Properties predicted by machine learning for real and hypothetical materials (not simulated directly)

Formula & Symmetry & Case & Method & Remark & Result \\
\hline
Mo$_4$O$_{15}$Pr$_2$ & P$\bar{1}$ & interstitial O (O$_{i}$) & ML-r2SCAN with HSE06 band edges & further charges may be stable; 4f levels left out & (+/0) level relative to the valence band maximum 1.59 eV \\
KCu2AsTe3 & P-1 & - & ML-r²SCAN & - & electron effective mass 0.57 m_0 \\
AgAlBaMgS$_4$ & P$\bar{1}$ & - & ML-r2SCAN+rVV10 & - & electron effective mass 0.42 m_0 \\
CdCu$_2$GeSe$_4$ & I$\bar{4}$2m & Cd-on-Cu antisite defect (Cd$_{Cu}$) & ML-r2SCAN with HSE06 band edges & further charges may be stable & (+/0) level relative to the valence band maximum 0.85 eV \\
GeAsS & Pnna & S vacancy & ML-HSE06 & further charges may be stable & (0/-) level relative to the valence band maximum 1.98 eV \\
SrZn(CN2)2 & C2 & (001) surface & ML-r²SCAN & - & ionization energy 4.91 eV \\
Al$_2$C$_{10}$Fe$_4$Ti$_5$V$_5$ & P4/mmm & - & ML-r²SCAN & - & elastic shear modulus 153 GPa \\
Pd$_2$SrZn$_4$ & Pnma & - & ML-r²SCAN & - & formation enthalpy -0.46 eV/atom \\
Co$_3$RhSi$_2$Zn$_2$ & R3m & - & ML-r²SCAN & - & B$_0$ 201 GPa \\
Lu$_3$Si$_5$/CdZnTe$_2$ (001) contact & - & - & ML-r²SCAN & - & interfacial energy per unit area (γ$_{int}$) 0.08 J m⁻² \\
I41/amd Sn(110) on P42/mnm MnF2(100) & - & - & ML-r2SCAN+rVV10 & this method failed a lab check & work of separation W$_{sep}$ 0.39 J m⁻² \\
ordered Hg$_{0.25}$Zn$_{0.75}$Te & Pmn2$_1$ & Cd on the Hg site (Cd$_{Hg}$) & ML-HSE06 & further charges may be stable & (0/-) level relative to the valence band maximum 1.80 eV \\
Ru (0001) (P6$_3$/mmc) on top of GaSe (0001) (P6$_3$/mmc) & - & - & ML-r2SCAN+rVV10 with HSE06 band edges & this method failed a lab check & n-SBH 0.53 eV \\
BNb$_2$Se$_4$ & Pm$\bar{3}$m & - & ML-HSE06 & - & predicted VBM–CBM gap 0.00 eV \\
AuGeLa$_3$Se$_7$ & P6$_3$ & La vacancy (V$_{La}$), growth conditions most conducive to defect formation & ML-r2SCAN with HSE06 band edges & further charges may be stable & midgap formation energy 1.30 eV \\
Co$_3$Ga$_4$Sc$_9$ & Pm$\bar{3}$m & - & ML-r²SCAN & - & formation enthalpy -0.44 eV/atom \\